Estimates, from a fitted model

# ML-estimated bulk modulus [gigapascals]; ML-estimated volume per atom V₀ [Å³]; ML-estimated Debye θ [kelvin]; ML-estimated thermal conductivity κ [W/(m K)]; ML-estimated energy of formation [eV/atom]
TbV<sub>6</sub>Ge<sub>6</sub> | 151, 15.31, 508, 4.56, -0.46
Fe<sub>0.735</sub>Co<sub>0.315</sub>Te | 39.5, 20.9, 205, 2.90, -0.17
VWGe<sub>2</sub> | 183, 14.74, 394, 6.2, -0.17
Mo<sub>0.63</sub>As<sub>0.37</sub> | 202, 15.60, 384, 10.5, -0.24
Sr<sub>0.0345</sub>Ba<sub>1.6895</sub>H<sub>2.447</sub>Cl | 31.2, 21.2, 247, 1.81, -1.31
HAlGeO<sub>4</sub> | 117, 9.69, 649, 5.4, -2.34
CrNb | 201, 14.97, 399, 64, 0.00
Sc<sub>3</sub>In<sub>4</sub>SbTe<sub>10</sub>Se<sub>2</sub> | 30.8, 30.5, 178, 0.62, -0.77
BaPr<sub>2</sub>Al<sub>2</sub>O<sub>7</sub> | 154, 12.47, 521, 3.09, -3.60
CaNAu | 82, 17.57, 256, 4.61, -0.61
NiIrF<sub>5</sub> | 58, 12.05, 305, 3.69, -1.76
BaCaPdS<sub>3</sub> | 52, 24.2, 264, 1.22, -1.71
trigonal P<sub>2</sub>Pt<sub>3</sub>S<sub>8</sub> (#164) | 19.3, 22.7, 177, 3.89, -0.37
Sc<sub>1.32</sub>Zr<sub>0.1</sub>F<sub>2.68</sub> | 74, 13.15, 452, 2.61, -3.69
BAs<sub>0.9</sub>P<sub>0.1</sub> | 146, 13.51, 673, 323, -0.22
Cr<sub>2.9</sub>Ge<sub>1.1</sub> | 126, 12.47, 528, 11.6, -0.14
Ni<sub>0.03</sub>Co<sub>1.22</sub>Ge | 166, 12.81, 412, 8.7, -0.21
orthorhombic Pt<sub>2</sub>SiO<sub>4</sub> (#62) | 182, 11.62, 368, 10.3, -1.51
TiC<sub>0.8554</sub>Sn<sub>0.0546</sub> | 213, 11.20, 822, 30.2, -0.93
Ba<sub>0.92</sub>Sn<sub>6.25</sub>Sb<sub>5.75</sub>Pd<sub>4</sub> | 80, 24.6, 232, 10.9, -0.45
Ag3B | 110, 14.54, 230, 40.2, 0.20
Sr<sub>3</sub>Al<sub>2</sub>In<sub>2</sub>N<sub>8</sub> | 113, 14.52, 429, 4.23, -0.78
KNaBr<sub>2</sub> | 17.4, 31.3, 190, 1.95, -1.96
Sm<sub>3</sub>Er<sub>3</sub>Be<sub>2</sub>O<sub>11</sub> | 157, 12.50, 431, 2.24, -3.68
ScHoV<sub>2</sub>O<sub>8</sub> | 147, 12.64, 459, 6.0, -3.13
HfCo<sub>0.9</sub>Ni<sub>0.1</sub>O<sub>3</sub> | 184, 11.16, 450, 3.41, -2.74
LiEu<sub>3</sub>H<sub>7</sub> | 38.9, 12.48, 345, 3.46, -0.65
Fe<sub>3</sub>Zr<sub>3</sub>N | 165, 14.77, 372, 3.83, -0.64
Al<sub>2</sub>BaNd<sub>2</sub>S<sub>7</sub> | 57, 23.2, 299, 0.85, -2.03
CuO4 | 23.3, 12.23, 313, 5.4, -0.12
InCl3 | 13.4, 26.5, 166, 1.69, -1.40
MnPbO3 | 91, 12.13, 327, 2.26, -1.62